Rough figures, taken from calculations and perturbed at random

- polar orthorhombic HfO2, nearest-neighbour pair of C on the O sublattice and the Ta_Hf substitutional defect: approximate HSE06 (remark: some electrons of C_O–Ta_Hf(-5) may be the host's own; C_O–Ta_Hf(-5) may not be converged; some electrons of Ta_Hf(-3) may be the host's own) binding energy (positive if they attract) (C_O(-2) + Ta_Hf(-3) → C_O–Ta_Hf(-5)) -0.41 eV